Surrogate-model predictions

Crystal  System  Functional  Remark  ε(+/2+) − Ev [eV]
ferroelectric orthorhombic hafnium oxide  interstitial beryllium atom next to an yttrium-on-hafnium substitution  estimated HSE06  shallow levels aren't counted  0.31